- Al3Sc on amorphous SiO2: ML-r2SCAN (remark: a learned potential made the glass; this method failed a lab check) metal gate effective work function 3.8 eV
- largely disordered CaZr on amorphous HfO2: ML-r2SCAN (remark: a learned potential made the glass; this method failed a lab check) metal gate effective work function 3.3 eV
- largely disordered AlBa/a-ZrO2: ML-r2SCAN (remark: a learned potential made the glass; this method failed a lab check) metal gate effective work function 3.5 eV
- crystalline AuMo/a-ZrO2: ML-r2SCAN (remark: a learned potential made the glass; this method failed a lab check) metal gate effective work function 4.3 eV
- CdOs/a-HfO2: ML-r2SCAN (remark: a learned potential made the glass; this method failed a lab check) metal gate effective work function 3.8 eV
- BeNb on amorphous Al2O3 with 7 O/nm² between them: ML-r2SCAN (remark: a learned potential made the glass; this method failed a lab check) metal gate effective work function 4.2 eV
- crystalline NbScN2/a-Al2O3, interfacial oxygen 4.5 nm⁻²: ML-r2SCAN (remark: a learned potential made the glass; this method failed a lab check) metal gate effective work function 5.2 eV
- V3Ag/a-ZrO2: ML-r2SCAN (remark: a learned potential made the glass; this method failed a lab check) metal gate effective work function 3.9 eV